Values estimated by a neural network for possibly hypothetical materials:

orthorhombic AlSn (space group Cmc2₁, no. 36)
functional: ML-DFT (r2SCAN)
optical reflectivity R at 633 nm: 73.8 %

rhombohedral ScRh₄Cu₃ (space group R-3m, no. 166)
functional: ML-DFT (r2SCAN)
optical reflectivity R at 633 nm: 62.7 %

orthorhombic La₅Ga₂ (space group Ibam, no. 72)
functional: ML-DFT (r2SCAN)
optical reflectivity R at 633 nm: 64.0 %

tetragonal KCa₆Tl₂ (space group P4/mmm, no. 123)
functional: ML-DFT (r2SCAN)
optical reflectivity R at 633 nm: 65.9 %

rhombohedral Bi₃Ni₇B₂ (space group R-3m, no. 166)
functional: ML-DFT (r2SCAN)
optical reflectivity R at 633 nm: 56.5 %

hexagonal Mo₄BP₃ (space group P6₃/mmc, no. 194)
functional: ML-DFT (r2SCAN)
optical reflectivity R at 633 nm: 52.6 %

orthorhombic RuIrPdZn (space group Cmme, no. 67)
functional: ML-DFT (r2SCAN)
optical reflectivity R at 633 nm: 70.2 %

hexagonal GaPt₃Ni₂ (space group P6/mmm, no. 191)
functional: ML-DFT (r2SCAN)
optical reflectivity R at 633 nm: 64.3 %

monoclinic BaAu₂Na₂ (space group C2/m, no. 12)
functional: ML-DFT (r2SCAN)
optical reflectivity R at 633 nm: 61.5 %

orthorhombic Sc₃Cu₅Sb₃Te₂ (space group Pmn2₁, no. 31)
functional: ML-DFT (r2SCAN)
optical reflectivity R at 633 nm: 47.6 %

cubic AgRh₃ (space group Pm-3m, no. 221)
functional: ML-DFT (r2SCAN)
optical reflectivity R at 633 nm: 79.5 %

cubic BaNiGa (space group P2₁3, no. 198)
functional: ML-DFT (r2SCAN)
optical reflectivity R at 633 nm: 52.9 %